Estimates for ideal, clean interfaces

cubic SrMg(100)/L12 HfIr3(100) | ML-estimated r²SCAN+rVV10 | work of separation: 3.8 J/m²
tetragonal Hf3Si2(110)/cubic SnTe(110) | ML-estimated r²SCAN+rVV10 (remark: this method failed a lab check: work of separation) | work of separation: 2.6 J/m²
hexagonal Ti2AlC(0001)/cubic PbTe(110) | ML-estimated r²SCAN+rVV10 (remark: this method failed a lab check: work of separation) | work of separation: 2.1 J/m²
P63/mcm Sc5Ge3(0001) on Fm-3m AgBr(100) | ML-estimated r²SCAN+rVV10 (remark: this method failed a lab check: work of separation) | work of separation: 2 J/m²
monoclinic MoO2(10-1)/orthorhombic CaAg(111) | ML-estimated r²SCAN+rVV10 | work of separation: 2 J/m²
hcp Os(0001)/tetragonal LaCuOSe(101) | ML-estimated r²SCAN+rVV10 (remark: this method failed a lab check: work of separation) | work of separation: 2 J/m²
Sc(0001) coating on rutile-structured OsO2(110) | ML-estimated r²SCAN+rVV10 (remark: this method has passed no lab check, and failed one on pairs that react) | work of separation: 5.6 J/m²
Fm-3m Ac(111) on Pmmn Cu3Ge(100) | ML-estimated r²SCAN+rVV10 | work of separation: 2.5 J/m²
cubic TiW(110) [bcc (110)]/tetragonal ZnGeP2(110) | ML-estimated r²SCAN+rVV10 (remark: this method failed a lab check: work of separation) | work of separation: 3.2 J/m²
Fd-3m LiZn(110) on Fm-3m TbAs(100) | ML-estimated r²SCAN+rVV10 | work of separation: 1.4 J/m²
cubic TiRu(110)/chalcopyrite AgGaTe2(101) | ML-estimated r²SCAN+rVV10 (remark: this method failed a lab check: work of separation) | work of separation: 2.2 J/m²
oP10-CrB4(100)/orthorhombic PtGe(001) | ML-estimated r²SCAN+rVV10 | work of separation: 3.5 J/m²